Approximate values from a learned model for materials that may not exist (not first-principles results)

| Formula | Symmetry | Method | Result |
|---|---|---|---|
| tetragonal CoFe6V | I4/mmm | ML-r2SCAN | resistivity scaling figure of merit ρλ for the best axis 11.8 ×10⁻¹⁶ Ω m² |
| cubic TiK2Te2Se | I213 | ML-r²SCAN+rVV10 | gap to the next-higher conduction band 0.04 eV |
| monoclinic caesium trivanadate | P21/m | ML-r2SCAN | vibrational Helmholtz free energy at 200 K 58.8 meV/atom |
| Bi2SeS5 | P42/ncm | ML-r²SCAN+rVV10 | cohesion energy 3.02 eV atom⁻¹ |